Estimates for ideal, clean interfaces

compound; functional; remark; work of separation per unit area [J m⁻²]
NbAs(001) (I41md)/Nb5Se4(100) (I4/m); ML-estimated r2SCAN+rVV10; -; 2.22
P-3m1 ZrSe2(0001) on I-42m Cu2ZnGeSe4(101); ML-estimated r2SCAN+rVV10; -; 0.21
YSi2(10-10) (P6/mmm)/C(100) (Fd-3m); ML-estimated r2SCAN+rVV10; this method failed a lab check: work of separation; 3.55
Co2Si(001) (Pnma)/WSi2(001) (I4/mmm); ML-estimated r2SCAN+rVV10; -; 4.02
BAs(100) (F-43m)/RuSb2(101) (Pnnm); ML-estimated r2SCAN+rVV10; -; 1.74
TbHg(110) (Pm-3m)/Sr2Sn(100) (Pnma); ML-estimated r2SCAN+rVV10; this method failed a lab check: work of separation; 1.25
LaMg2(111) (Fd-3m)/CdBr2(0001) (P63mc) [4H polytype]; ML-estimated r2SCAN+rVV10; this method failed a lab check: work of separation; 0.83
NiF2(100) (P42/mnm)/LaGaO3(100) (Pnma); ML-estimated r2SCAN+rVV10; -; 1.8
Ta2B(001) (I4/mcm)/SrTiN2(001) (P4/nmm); ML-estimated r2SCAN+rVV10; this method failed a lab check: work of separation; 2.2
TiAl(101) (P4/mmm)/Ti2Se(100) (Pnnm); ML-estimated r2SCAN+rVV10; -; 2.89
Ni2Si(001) (Pnma)/ScAl3(111) (Pm-3m); ML-estimated r2SCAN+rVV10; -; 3.35
Mg3Nb6O11(0001) (P-3m1)/HfO2(111) (Fm-3m); ML-estimated r2SCAN+rVV10; -; 1.39